Machine-learning estimates, not calculations

| formula | theory | remark | ideal work of separation (W_sep) [J/m2] |
|---|---|---|---|
| R-3m NaInS2(10-11) on R-3m CdCl2(0001) | ML-estimated r2SCAN+rVV10 | - | 0.21 |
| VB(010) [Cmcm] on top of KI(110) [Fm-3m] | ML-estimated r2SCAN+rVV10 | this method failed a lab check: work of separation | 0.61 |